# Approximate values from a learned model (not simulated directly)

formula	symmetry	system	functional	remark	result
amorphous Al60As32Ta8 oxide	-	-	ML-r2SCAN meta-GGA	a learned potential made the glass	formation energy per atom (ΔE_f) -2.74 eV/atom
amorphous Ta87Ga8Al5 oxide	-	-	ML-r2SCAN meta-GGA	a learned potential made the glass	total dielectric constant (electronic + ionic) 16.9
LaScO3/LaAlO3 on SrTiO3(001)	-	-	an ML model of a dielectric-dependent hybrid + spin-orbit coupling	this method failed a lab check	E_c(LaAlO3) - E_c(LaScO3) -0.84 eV
calcium magnesium aluminum oxide (CaMg2Al6O12)	P-6	(0001) face	ML-r2SCAN meta-GGA	-	surface energy per unit area 1.70 J m⁻²
aluminum bismuth phosphide (Al5BiP4)	P21	temperature: 300	ML-r2SCAN+rVV10	-	average LTC at 300 K excluding isotope scattering, from r2SCAN Boltzmann transport calculations 21.6 W/(m·K)
C6H17AsBr2O5	P-1	-	ML-r2SCAN+rVV10	-	effective mass of a hole (m*_h) 13.4 m0
a-SiO2/a-HfO2 heterostructure with a ternary oxide interlayer of 50 cation% Dy and 50 cation% Pa	-	-	ML-r2SCAN meta-GGA	a learned potential made the glass; this method failed a lab check; the HfO2 is largely crystalline	Vth change -0.183 V
single-layer MoSe2 covered by amorphous Nb0.9Si0.1O2.45	-	-	ML-r2SCAN with hybrid band edges	a learned potential made the glass; this method failed a lab check	CBO (Nb0.9Si0.1O2.45 minus MoSe2) -0.11 eV
magnesium zinc beryllium telluride (MgZn2Be2Te5)	R3m	-	ML-r2SCAN+rVV10	-	predicted band gap 2.08 eV
vanadium rhenium carbide (V3Re2C)	P4132	(100) face	ML-r2SCAN meta-GGA	-	WF 4.25 eV
NaMoO3F	P21/m	O vacancy	ML-HSE06 hybrid DFT	further charges may be stable	E(0/+) - E_VBM 3.83 eV
intermetallic Pd2MnIn	Pnma	-	ML-r2SCAN meta-GGA	-	unscreened plasma frequency 4.82 eV
LaPd5 contact to InAs(001)	-	-	ML-r2SCAN meta-GGA	-	specific interface energy γ_i -0.17 J m⁻²
intermetallic W3NbCo2	I4mm	-	ML-r2SCAN meta-GGA	-	formation enthalpy 0.09 eV/atom
hafnium titanium selenide (Hf2TiSe6)	P3m1	(01-13) face, from the bulk band edges	ML-r2SCAN+U	-	VBM depth below vacuum 5.60 eV
vanadium manganese zirconium oxide (VMnZrO6)	P42nm	at 300 K	ML-r2SCAN+U	-	lattice thermal conductivity without isotope scattering 4.5 W/(m·K)